Approximate values from a learned model for possibly hypothetical materials:

| Formula | Space group | System | Method | Remark | Result |
|---|---|---|---|---|---|
| amorphous La58Sb42 oxynitride with 5% N | - | - | ML-DFT-HSE06 | a learned potential made the glass | predicted bandgap with tail states 3.91 eV |
| ordered Sc0.25Al0.75N | Cm | point defect H_i | an ML model of the study of a defect (r2SCAN, against HSE06's band edges) | further charges may be stable | E_f(defect) at EF = (EV + EC)/2 for the most favorable chemical potentials 1.40 eV |
| SiAsTeSe glass (atomic ratio Si:As:Te:Se = 5:12:47:36) | - | - | ML-DFT-HSE06 | a learned potential made the glass | predicted electronic band gap ignoring tail states 1.56 eV |
| Cu(001) on BaSO4(001) (baryte structure) | - | - | ML-r2SCAN+rVV10 | this method failed a lab check | separation work 0.48 J/m^2 |
| Li6TiSnO7 | C2/c | - | ML-DFT-r2SCAN | - | high-frequency dielectric constant ε∞ 3.66 |
| Ti19Mn4Fe3 | R-3m | - | ML-DFT-r2SCAN | - | bare plasma frequency ωpl 1.75 eV |
| Hf2CO2 | P-3m1 | - | ML-r2SCAN+rVV10 | - | shear modulus G 130 GPa |
| Zr3N4 | P-1 | - | ML-DFT-PBEsol | - | predicted VBM–CBM gap 0.97 eV |
| PbS2 | P2 | - | ML-DFT-HSE06 | - | predicted VBM–CBM gap 1.23 eV |
| La6Ga2N | C2/m | (001) slab | ML-DFT-r2SCAN | - | surface energy 0.74 J/m^2 |
| diamond(001)–YAu interface | - | - | ML-DFT-r2SCAN | - | energy per unit interface area 3.22 J/m^2 |
| Al–Hf–Ti–O glass (19 at.% Al, 13.5 at.% Hf, 4 at.% Ti and 63.5 at.% O) | - | - | ML-r2SCAN+rVV10 | a learned potential made the glass | volumetric mass density 6.04 g/cm³ |
| Mo4C | P2/m | (100) slab | ML-DFT-r2SCAN | - | work function Φ 4.54 eV |
| LaPr(GaO3)2 | P21/m | - | ML-DFT-HSE06 | - | E_form -2.77 eV atom⁻¹ |
| YTaO4 | C2/c | (010) slab | ML-DFT-r2SCAN | - | r²SCAN ΔE_ads(F) 1.64 eV |
| NiSb(0001)/Sc2O2S(0001) | - | - | ML-r2SCAN+rVV10 with HSE06 band edges | this method failed a lab check | Ec − EF at the interface 0.99 eV |
| YMg3Mn4Zn16 | P3m1 | (01-13) surface | ML-DFT-r2SCAN | - | surface energy 1.25 J/m^2 |
| Hg0.1875Zn0.8125S0.25Se0.75/GaSb on InAs(110) | - | - | ML-HSE06 with spin–orbit coupling | this method failed a lab check | valence band offset of Hg0.1875Zn0.8125S0.25Se0.75 with respect to GaSb -1.18 eV |
| Ca4SeS3 | Pm-3m | Li on Ca's site | ML-r2SCAN+rVV10 with HSE06 band edges | further charges may be stable | acceptor ionization energy (-1/0) 0.42 eV |
| CuZn10GaS12 | Cm | (010) slab | an ML model of the study of adsorption in HSE06+D4 (starting from r2SCAN+rVV10's structures) | - | HSE06+D4 adsorption energy of hydrogen 0.78 eV |
| 3C-SiC(001)–YB12 interface | - | - | ML-DFT-r2SCAN | - | energy per unit interface area 2.07 J/m^2 |
| RbCu2TaTe4 | Ama2 | - | ML-DFT-r2SCAN | - | E_form -0.57 eV atom⁻¹ |
| InAlAs2(001)–NiZn interface | - | - | ML-DFT-r2SCAN | - | energy per unit interface area 0.90 J/m^2 |
| interface of Al0.3125In0.6875P with AlP0.4375As0.5625 on a (110) GaAs substrate | - | - | ML-HSE06 with spin–orbit coupling | this method failed a lab check | valence band offset of In0.6875Al0.3125P with respect to AlAs0.5625P0.4375 0.18 eV |
| GdCr3Al2 | P4/mmm | - | ML-DFT-r2SCAN | - | predicted VBM–CBM gap 0.00 eV |
| Lu2ZnNiSnSe8 | P-4m2 | - | ML-r2SCAN+rVV10 | - | E_form -1.00 eV atom⁻¹ |
| ordered MgTe0.5S0.5 | P-4m2 | (112) slab | ML-DFT-r2SCAN | - | ionization potential (IP) 6.02 eV |
| Hf9Al4Au8C18 | Cm | Al_i diffusion, path: the easiest | ML-r2SCAN on a learned potential's paths | - | diffusion energy barrier 1.07 eV |
| Y2Te3 | Fddd | (001) slab | ML-RPBE | - | RPBE Ead(HCOO) -1.08 eV |
| amorphous Ge16Sb8S67Se9 | - | - | ML-r2SCAN+D3 | a learned potential made the glass | formation energy per atom (ΔEf) -0.12 eV atom⁻¹ |
| MgB-ended aluminium diboride-type MgB2(10−14) covered by V(110) | - | - | ML-r2SCAN+rVV10 | this method failed a lab check | separation work 3.76 J/m^2 |
| LiNb15Bi16 | Fmm2 | - | ML-DFT-r2SCAN | - | incompressibility 64 GPa |